Task: estimate the ML-r2SCAN result for cubic Y2RuCu (Fm-3m, #225).
Answer: plasma frequency 5.17 eV

Q: What does ML-r2SCAN give for the (101) surface of Fe2CoNi2Au (P4/mmm)?
A: The surface energy is 2.02 J/m2.

Q: What does ML-r²SCAN+rVV10 with HSE06 band edges give for a body-centered tetragonal In(101)/cubic AlAs(110) Schottky contact (remark: this method failed a lab check)?
A: The electron barrier is 1.00 eV.

Task: estimate the ML-r2SCAN result for Ti2CuPd5 (P-4m2).
Answer: shear modulus 72 GPa

Task: estimate the ML-HSE06 result for tetragonal Li5PbBi5ZnCl24 (I-4, #82).
Answer: hole mass 3.09 m_e

Q: What does ML-r²SCAN, quasi-harmonic to first order give for cubic TbPdCu4 (F-43m, #216)?
A: The mean linear thermal expansion at 300 K by r2SCAN is 14.5 10⁻⁶/K.

Q: What does ML-r2SCAN give for orthorhombic La10TaAsO26 (Pna21, #33)?
A: The mean electron effective mass is 4.2 m_e.

Q: What does ML-HSE06 with spin–orbit coupling give for the In0.125Al0.875As0.5P0.5/AlAs0.125P0.875 interface (substrate: GaAs0.375P0.625(001)) (remark: this method failed a lab check)?
A: The electron barrier from the first layer into the second is -0.16 eV.

Task: estimate the ML-r²SCAN with HSE06 band edges result for interstitial H in GaTaO4 (P2/c) (remark: further charges may be stable).
Answer: transition level above valence band (+1/0) 4.65 eV

Task: estimate the ML-r²SCAN+rVV10 with HSE06 band edges result for a sulfur monovacancy in rhombohedral Cu2MgCr4S8 (R-3m, #166) (in the growth that favours it most) (remark: further charges may be stable).
Answer: formation energy with Fermi level in mid gap 2.15 eV

Q: What does ML-r2SCAN give for a trigonal Na3Y3As2P4S18(0001) slab (P3m1, #156) (from the bulk band edges)?
A: The ionization energy is 6.35 eV.

Q: What does ML-r²SCAN+rVV10 with HSE06 band edges give for P31c Ge3N4(10-10) on F-43m BeSe(110), fit 2?
A: The valence offset (film less substrate) is -0.61 eV.

Task: estimate the ML-r²SCAN+U result for Co(SeO4)F (P21/c) (remark: without LO-TO splitting).
Answer: highest zone-center phonon frequency 961 cm-1

Task: estimate the ML-r2SCAN result for a neutral oxygen monovacancy in tetragonal Sr2TeWO6 (I4/m, #87) (O-rich).
Answer: formation energy 3.72 eV

Task: estimate the ML-r2SCAN result for hexagonal Zn3Ni5As3Pd10 (P63/mmc, #194) (remark: without LO-TO splitting).
Answer: highest zone-center phonon frequency 273 cm-1

Task: estimate the ML-r²SCAN+rVV10 result for the LiAlO2(100) (γ-LiAlO2 type)/Sr(111) interface (remark: this method failed a lab check).
Answer: work of separation 0.47 J/m²

Q: What does ML-r2SCAN give for Pt6Pd5Ag (Immm)?
A: The formation energy is -0.01 eV/atom.

Task: estimate the ML-r2SCAN result for an orthorhombic VNi14Si(1 0 2) slab (Pmmm, #47).
Answer: surface energy 2.34 J/m2

Q: What does ML-HSE06 give for monoclinic SrTi(PO4)2 (C2/c, #15)?
A: The electronic permittivity is 3.11.

Task: estimate the ML-r2SCAN result for a tetragonal CuFe2O4(1 0 5) slab (I41/amd, #141).
Answer: ionization energy 5.45 eV

Q: What does ML-r²SCAN with HSE06's shift give for glassy Nb0.87Al0.13O2.37 (remark: a learned potential made the glass; this method failed a lab check)?
A: The estimated Tauc gap is 4.20 eV.

Q: What does ML-r2SCAN give for the (110) surface of Al2GeO5 (Cmcm)?
A: The adsorption energy of NH3 by r2SCAN is -1.29 eV.

Q: What does ML-r²SCAN with HSE06 band edges give for H on Te's site in RhPTe (P213) (in the growth that favours it most) (remark: further charges may be stable)?
A: The formation energy with Fermi level in mid gap is 2.42 eV.

Q: What does ML-r²SCAN with HSE06 band edges give for Zr3Au on Ge(001) (remark: this method failed a lab check)?
A: The electron barrier is 0.39 eV.